Machine-learning estimates for possibly hypothetical materials (not simulated directly).

Calculations on orthorhombic LaOF [Pnma, no. 62] with ML-r²SCAN yield an ε_inf of 3.5. Calculations on rhombohedral Tl6Ni3As4S12 [R3, no. 146] with ML-r²SCAN yield an ε_inf of 9. Calculations on monoclinic Na2CeUTe4 [P2/m, no. 10] with ML-r²SCAN yield an electronic dielectric permittivity εel (r2SCAN meta-GGA) of 7.3. With ML-r2SCAN+U and HSE06, we obtain for Rb3KFe2O8 [R3] an ε_inf of 2.8. Calculations on rhombohedral MgSi3SnPo [R-3, no. 148] with ML-HSE yield an ε_inf of 12. With ML-r²SCAN, we obtain for rhombohedral BaY2Si2O8 [R-3m, no. 166] an ε_inf of 3.5. With ML-r2SCANh, we obtain for monoclinic BeI3 [C2, no. 5] an ε_inf of 3.7. With ML-HSE, we obtain for rhombohedral LiAlWSiN4 [R3m, no. 160] an ε_inf of 6.6. With ML-r2SCAN and r2SCAN+rVV10, we obtain for trigonal Y3AlTe6 [P3, no. 143] an ε_inf of 8. Calculations on Cu2FeInS4 [P3m1] with ML-r²SCAN yield an electronic dielectric permittivity εel (r2SCAN meta-GGA) of 12. Calculations on rhombohedral Y16Zr15SiO56 [R-3m, no. 166] with ML-r²SCAN yield an ε_inf of 4.4. With ML-r²SCAN, we obtain for trigonal La2O2Se [P-3m1, no. 164] an ε_inf of 5.2.